Approximate values from a learned model for possibly hypothetical materials (not calculations)

Compound	Functional	Valence offset (film less substrate) [eV]
cubic CdS(110)/orthorhombic Sr2PdO3(001) junction, lattice match 2	ML-r²SCAN+rVV10 with HSE06 band edges	-0.61
orthorhombic SrTa2O6(100)/cubic CsPbF3(100) junction	ML-r²SCAN+rVV10 with HSE06 band edges	-2.27
Fm-3m Rb2O(111) on Pm-3m Ca3BiN(100)	ML-r²SCAN+rVV10 with HSE06 band edges	-1.87
orthorhombic Si2N2O(010)/orthorhombic BaI2(100) junction	ML-r²SCAN+rVV10 with HSE06 band edges	-0.63